At the ML model of a learned potential level, glassy As<sub>28</sub>Sb<sub>5</sub>Te<sub>28</sub>Se<sub>39</sub> (at.%) shows a density of 4.86 g/cm³.

According to an ML model of a learned potential, glassy Ga<sub>69</sub>Ge<sub>21</sub>Te<sub>10</sub> (at.%) has a density of 4.90 g/cm³.

At the ML model of a learned potential level, glassy Ge<sub>16</sub>As<sub>12</sub>Te<sub>72</sub> (at.%) shows a density of 5.36 g/cm³.

According to an ML model of a learned potential, amorphous Al76Mg16Si8 oxide has a density of 2.85 g/cm³.

According to an ML model of a learned potential, glassy GeO<sub>2</sub>–TiO<sub>2</sub> (95 mol% GeO<sub>2</sub>, 5 mol% TiO<sub>2</sub>) has a density of 3.13 g/cm³.

At the ML model of a learned potential level, glassy Mg<sub>9</sub>Se<sub>7</sub>S<sub>84</sub> (at.%) shows a density of 2.17 g/cm³.

According to an ML model of a learned potential, glassy Ge<sub>22</sub>Sb<sub>5</sub>Te<sub>57</sub>Se<sub>16</sub> (at.%) has a density of 5.16 g/cm³.

According to an ML model of a learned potential, amorphous Sb81Ta12Sc7 oxide has a density of 4.72 g/cm³.

According to an ML model of a learned potential, glassy (SrO)<sub>0.697</sub>(Al<sub>2</sub>O<sub>3</sub>)<sub>0.143</sub>(SiO<sub>2</sub>)<sub>0.16</sub> has a density of 3.88 g/cm³.

At the ML model of a learned potential level, glassy Ge<sub>23</sub>Se<sub>33</sub>S<sub>44</sub> (at.%) shows a density of 3.00 g/cm³.

At the ML model of a learned potential level, amorphous As44Sc29Nb27 oxide shows a density of 4.08 g/cm³.

At the ML model of a learned potential level, amorphous Si19Sb22Ge8Se36S15 shows a density of 3.80 g/cm³.

At the ML model of a learned potential level, amorphous Si35As7Te33Se25 shows a density of 3.77 g/cm³.

According to an ML model of a learned potential, glassy La<sub>0.58</sub>Si<sub>0.33</sub>Ta<sub>0.09</sub>O<sub>1.411</sub>N<sub>0.23</sub> has a density of 5.52 g/cm³.

According to an ML model of a learned potential, glassy Ge<sub>18</sub>Sb<sub>19</sub>S<sub>63</sub> (at.%) has a density of 3.22 g/cm³.

At the ML model of a learned potential level, glassy (Sc<sub>2</sub>O<sub>3</sub>)<sub>0.481</sub>(SiO<sub>2</sub>)<sub>0.43</sub>(TiO<sub>2</sub>)<sub>0.089</sub> shows a density of 3.36 g/cm³.

According to an ML model of a learned potential, glassy Ge<sub>12</sub>As<sub>8</sub>Te<sub>71</sub>Se<sub>9</sub> (at.%) has a density of 5.32 g/cm³.

At the ML model of a learned potential level, glassy Si<sub>28</sub>Te<sub>36</sub>Se<sub>36</sub> (at.%) shows a density of 3.79 g/cm³.

According to an ML model of a learned potential, amorphous As73Ti27 oxynitride with 32% N has a density of 4.20 g/cm³.

According to an ML model of a learned potential, amorphous Al53Si34Y10Sr3 oxide has a density of 2.94 g/cm³.

According to an ML model of a learned potential, amorphous Si55Mg23Al11Y11 oxide has a density of 2.81 g/cm³.

According to an ML model of a learned potential, glassy Y<sub>0.48</sub>Si<sub>0.41</sub>La<sub>0.06</sub>Ti<sub>0.05</sub>O<sub>1.053</sub>N<sub>0.451</sub> has a density of 4.35 g/cm³.

According to an ML model of a learned potential, glassy (SiO<sub>2</sub>)<sub>0.551</sub>(Al<sub>2</sub>O<sub>3</sub>)<sub>0.246</sub>(Sc<sub>2</sub>O<sub>3</sub>)<sub>0.203</sub> has a density of 2.83 g/cm³.

At the ML model of a learned potential level, glassy Ge<sub>11</sub>Si<sub>10</sub>As<sub>47</sub>S<sub>32</sub> (at.%) shows a density of 3.41 g/cm³.